Estimated by a model fitted to DFT

dititanium carbide (111) [Fd3̄m]/magnesium germanium arsenide (100) [I4̄2d] interface
functional: surrogate r2SCAN+rVV10
remark: this method failed a lab check: work of separation
work of separation: 3.78 J/m²

Pnma Sr2Si(001) on C2/c BiO2(100)
functional: surrogate r2SCAN+rVV10
work of separation: 2.84 J/m²

Fm-3m Cu(100) on Pn-3m SiC2N4(100)
functional: surrogate r2SCAN+rVV10
remark: this method failed a lab check: work of separation
work of separation: 1.03 J/m²

ruthenium diboride (110) [Pmmn]/hafnium tritelluride (001) [P2₁/m] interface
functional: surrogate r2SCAN+rVV10
work of separation: 1.04 J/m²

hafnium diboride (0001) [P6/mmm]/LaGa₂(101̄1) [P6/mmm] interface
functional: surrogate r2SCAN+rVV10
work of separation: 3.24 J/m²

chromium aluminum carbide (0001) [P6₃/mmc]/RbSmSe₂(101̄4) [R3̄m] interface
functional: surrogate r2SCAN+rVV10
remark: this method failed a lab check: work of separation
work of separation: 1.77 J/m²

hafnium monosilicide (001) [Pnma]/yttrium niobate (010) [C2/c] interface
functional: surrogate r2SCAN+rVV10
remark: this method failed a lab check: work of separation
work of separation: 1.25 J/m²

ScPd₃(111) [Pm3̄m]/nickel subsulfide (101̄1) [R32] interface
functional: surrogate r2SCAN+rVV10
work of separation: 2.22 J/m²

pentaniobium trisilicide (101) [I4/mcm]/disilicon dinitride oxide (100) [Cmc2₁] interface
functional: surrogate r2SCAN+rVV10
remark: this method failed a lab check: work of separation
work of separation: 3.38 J/m²

Ba(110) on ZrSiO4(101) (zircon structure)
functional: surrogate r2SCAN+rVV10
remark: this method failed a lab check: a work of adhesion's change between two substrates
work of separation: 1.38 J/m²

SrAu₂O₄(100) [I4₁/a]/zinc gallate (111) [Fd3̄m] interface
functional: surrogate r2SCAN+rVV10
work of separation: 2.37 J/m²

ThIr₅(112̄1) [P6/mmm]/Nb₅N₆(101̄2) [P6₃/mcm] interface
functional: surrogate r2SCAN+rVV10
work of separation: 3.08 J/m²